Estimated by a model fitted to DFT

| compound | theory | remark | result |
|---|---|---|---|
| Y3TaO7(100)/InP(110) stack | estimated r2SCAN+rVV10 | - | work of separation per unit area 1 J m-2 |
| orthorhombic perovskite-structured LaScO3(100)–Hf(0001) interface | estimated r2SCAN+rVV10 | this method failed a lab check: a work of adhesion's change between two substrates | interface separation energy 2.19 J m-2 |
| Ni(110)/BaZrO3(110) stack | estimated r2SCAN+rVV10 | this method failed a lab check: work of separation | work of separation per unit area 1.77 J m-2 |
| ScF3(100)/InP(110) stack | estimated r2SCAN+rVV10 | - | work of separation per unit area 0.7 J m-2 |
| HoAs(100)/ZrAl3(001) stack | estimated r2SCAN+rVV10 | - | work of separation per unit area 1.86 J m-2 |
| cubic La(111)/InGaSb2(112) [zincblende (110)] stack | estimated r2SCAN+rVV10 | this method failed a lab check: work of separation | work of separation per unit area 2.06 J m-2 |
| Cu15Si4(100)/K2UO4(001) stack | estimated r2SCAN+rVV10 | this method failed a lab check: work of separation | work of separation per unit area 0.89 J m-2 |
| Nb2Se(001)/δ-NbN(100) stack | estimated r2SCAN+rVV10 | - | work of separation per unit area 1.36 J m-2 |
| Sn(100)/Au2O3(100) stack | estimated r2SCAN+rVV10 | this method failed a lab check: work of separation | work of separation per unit area 3.4 J m-2 |
| Co2FeAl(111)/ZnFe2O4(111) stack | estimated r2SCAN+rVV10 | this method failed a lab check: work of separation | work of separation per unit area 1.49 J m-2 |
| C2/m Pt3Si(11-1) on Fm-3m LiH(100) | estimated r2SCAN+rVV10 | this method failed a lab check: work of separation | work of separation per unit area 1.56 J m-2 |
| HgIn(01-12)/TaMoN(001) stack | estimated r2SCAN+rVV10 | - | work of separation per unit area 1.3 J m-2 |
| Nb2C(100)/Sr4As2O(001) stack | estimated r2SCAN+rVV10 | this method failed a lab check: work of separation | work of separation per unit area 2.2 J m-2 |
| BaNiF6(11-20)/LuNbO4(110) stack | estimated r2SCAN+rVV10 | - | work of separation per unit area 0.86 J m-2 |
| Sm(0001)/CrB4(001) stack | estimated r2SCAN+rVV10 | - | work of separation per unit area 3.51 J m-2 |
| Fd-3m YIr2(110) on Pm-3m NbRh3(100) | estimated r2SCAN+rVV10 | - | work of separation per unit area 4.49 J m-2 |
| MoB2(10-14)/δ-NbN(100) stack | estimated r2SCAN+rVV10 | - | work of separation per unit area 2.85 J m-2 |
| BAs(100)/Ca4Bi2O(001) stack | estimated r2SCAN+rVV10 | - | work of separation per unit area 1.05 J m-2 |
| hexagonal NbN(10-10)/MoB2(01-12) stack | estimated r2SCAN+rVV10 | - | work of separation per unit area 2.67 J m-2 |
| SrHg(100)/VNi3(101) stack | estimated r2SCAN+rVV10 | - | work of separation per unit area 2.96 J m-2 |
| I41/amd HfSiO4(100) on P63/mmc Al5C3N(0001) | estimated r2SCAN+rVV10 | - | work of separation per unit area 1.04 J m-2 |
| R-3m PtCoO2(0001) on R-3m PdCoO2(0001) | estimated r2SCAN+rVV10 | - | work of separation per unit area 5.66 J m-2 |
| MgAl2O4(100)/CsCl(100) stack | estimated r2SCAN+rVV10 | - | work of separation per unit area 1.16 J m-2 |
| P63/mmc Co(10-10) on F-43m AlP(110) | estimated r2SCAN+rVV10 | this method failed a lab check: work of separation | work of separation per unit area 2.34 J m-2 |
| ThN(100)/cubic ZrO2(110) stack | estimated r2SCAN+rVV10 | this method failed a lab check: work of separation | work of separation per unit area 1.7 J m-2 |
| Fm-3m GeTe(110) on P42/mnm MgF2(110) | estimated r2SCAN+rVV10 | - | work of separation per unit area 0.27 J m-2 |
| Bi2Se3(0001)/YSF(0001) stack | estimated r2SCAN+rVV10 | - | work of separation per unit area 0.28 J m-2 |
| WB(001)/tetragonal ZrO2(001) stack | estimated r2SCAN+rVV10 | this method failed a lab check: work of separation | work of separation per unit area 1.65 J m-2 |
| Tl2PtCl6(110)/Si(110) stack | estimated r2SCAN+rVV10 | - | work of separation per unit area 1.14 J m-2 |
| TiC(100)/Zn(0001) stack | estimated r2SCAN+rVV10 | - | work of separation per unit area 1.73 J m-2 |
| TaB2(10-12)/TiW(100) [bcc (100)] stack | estimated r2SCAN+rVV10 | - | work of separation per unit area 5.24 J m-2 |
| Ge4As2Te7(0001)/Li2O(111) stack | estimated r2SCAN+rVV10 | - | work of separation per unit area 0.29 J m-2 |